Machine-learning estimates, not calculations

Calculations on the +3 state of interstitially diffusing As in Si (diamond-cubic) with ML-predicted HSE06 yield a migration enthalpy of 1.34 eV.

With surrogate r2SCAN, we obtain for N_i^+3 in CaF2 in Fm-3m (fluorite-type) a migration barrier of 0.92 eV.

Calculations on the As_C-Se_C complex in cubic diamond (C) with ML-predicted HSE06 yield a binding energy (positive if they attract) (As_C(+1) + Se_C(+1) → As_C–Se_C(+2)) of -2.13 eV.

With surrogate HSE06, we obtain for the +1 state of P_int in 3C-SiC a hopping barrier for long-range diffusion of 2.02 eV.

Calculations on a complex of a Si_Cu substitution and a Ti_Cu substitution in cuprite Cu2O with estimated HSE06 yield a binding energy, neutral complex from neutral partners of 0.77 eV.

With estimated r2SCAN, we obtain for the -2 state of the interstitial S atom in MgO (rock-salt) a migration barrier of 1.89 eV.

With ML-predicted HSE06, we obtain for Hf on Zn's site next to In on Zn's site in wurtzite ZnO in P63mc a E_B (neutral) of -0.87 eV.

With estimated r2SCAN, we obtain for interstitially diffusing O in the +2 charge state in GaN in P63mc (wurtzite) a migration barrier of 1.98 eV.

With ML-predicted HSE06, we obtain for a single S atom replacing O adjacent to F occupying one O site in bixbyite In2O3 a binding energy (positive if they attract) (F_O(+1) + S_O(+4) → F_O–S_O(+5)) of -1.01 eV.

Calculations on Zr at a site normally held by Al with Fe substituting for Al as its nearest neighbour in wurtzite AlN with estimated HSE06 (remark: shallow levels aren't counted) yield a transition level for 0/-1 relative to the VBM of 4.84 eV.

Calculations on the first-neighbour pair formed by one O atom in place of a host Ga atom and the Cd_Ga substitutional defect in β-Ga2O3 with ML-predicted HSE06 yield a charge-conserving binding energy for Cd_Ga(0) + O_Ga(+2) → Cd_Ga–O_Ga(+2) of 0.89 eV.

With surrogate HSE, we obtain for Al on Si's site next to interstitial vanadium (V, which isn't a vacancy) in HfSiO4 in I41/amd (remark: shallow levels aren't counted) a transition level above valence band (0/-1) of 5.48 eV.

Calculations on migration of interstitial B in HfZrO4 in Pc (ordered ferroelectric, charge +1) with ML-estimated r2SCAN yield an energy barrier for diffusion (excluding formation) of 1.26 eV.

With surrogate HSE06, we obtain for a nearest-neighbor pair of a Li_i interstitial and an extra, interstitial Fe atom in rhombohedral LaAlO3 an energy released by the reaction Fe_i(+2) + Li_i(+1) → Fe_i–Li_i(+3) of -0.04 eV.

With surrogate HSE06, we obtain for the first-neighbour pair formed by one P atom in place of a host Ge atom and Li at an interstitial site in diamond-cubic Ge in Fd-3m a charge-conserving binding energy for P_Ge(+1) + Li_i(+1) → P_Ge–Li_i(+2) of -0.38 eV.

Calculations on an extra Ni atom between lattice sites paired with Na substituting for Sr at nearest-neighbour distance in tetragonal SrTiO3 with ML-predicted HSE06 yield a complex binding energy, Na_Sr(-1) + Ni_i(+2) → Na_Sr–Ni_i(+1) of 0.31 eV.

With ML-HSE06, we obtain for As on O's site next to Y on Ge's site in alpha-quartz GeO2 a binding energy (positive if they attract) (As_O(-1) + Y_Ge(-1) → As_O–Y_Ge(-2)) of -0.57 eV.

With ML-predicted HSE06, we obtain for the Ba_Hf-Fe_i complex in monoclinic HfO2 (remark: shallow levels aren't counted) a ε(+2/+1) above the valence band maximum of 1.29 eV.

With ML-estimated HSE06, we obtain for a missing Si atom beside Hf in place of one Si atom in β-Si3N4 (remark: shallow levels aren't counted) an energy of the +1/0 transition above the valence band top of 0.12 eV.

Calculations on migration of interstitial Ge in CdTe in F-43m (zinc-blende, charge +2) with surrogate r2SCAN yield a kinetic barrier to long-range diffusion of 0.77 eV.

Calculations on the nearest-neighbour pair of a single O atom replacing S and O at an interstitial site in zinc-blende ZnS with ML-predicted HSE06 yield a binding energy of the neutral pair of 0.76 eV.

With ML-predicted HSE06, we obtain for Sc on Si's site next to interstitial F in orthorhombic Si2N2O an energy released by the reaction Sc_Si(-1) + F_i(0) → Sc_Si–F_i(-1) of 1.01 eV.

Calculations on a Re_Ti substitution paired with a Te_O substitution in rutile TiO2 with estimated HSE06 (remark: shallow levels aren't counted) yield a +5/+3 charge-state transition energy above the VBM of 1.23 eV.

Calculations on Cl at a site normally held by As immediately neighbouring the P-on-Ga substitution in zinc-blende GaAs with ML-predicted HSE06 yield a fixed-charge binding energy for Cl_As(+2) + P_Ga(0) → Cl_As–P_Ga(+2) of 1.32 eV.

Calculations on a Mn interstitial beside Cl at a S site in bulk 2H-WS2 with ML-estimated HSE06 yield a binding energy of the +2 complex of -0.18 eV.

With ML-HSE06, we obtain for a complex of F on the As site and Hf replacing a B atom in c-BAs (remark: shallow levels aren't counted) a transition level above valence band (0/-1) of 1.09 eV.

With ML-predicted HSE06, we obtain for the nearest-neighbour configuration of Mg at a site normally held by Al and S substituting for O in alpha-Al2O3 a complex binding energy for total charge +1 of 1.28 eV.

With ML-HSE06, we obtain for N on the O sublattice and one Sb atom in place of a host Zr atom on neighbouring sites in zircon-type ZrSiO4 (remark: shallow levels aren't counted) a +2/+1 level relative to the VBM of 1.06 eV.

With ML-HSE06, we obtain for Na at a site normally held by Zn next to the Na_Zn substitutional defect in ZnTe in F-43m a reaction energy gain for Na_Zn(-1) + Na_Zn(-1) + h⁺ → Na_Zn–Na_Zn(-1) of -0.05 eV.

With surrogate HSE06, we obtain for Co(i)(0) in zinc-blende AlAs a migration enthalpy of 0.42 eV.

With estimated r2SCAN, we obtain for the interstitial Ru atom, q = +2 in ZrO2 in P42/nmc (tetragonal) a migration barrier of 2.75 eV.

Calculations on diffusing W interstitials carrying total charge +2 in Y3Al5O12 (garnet) with estimated r2SCAN yield a kinetic barrier to long-range diffusion of 1.36 eV.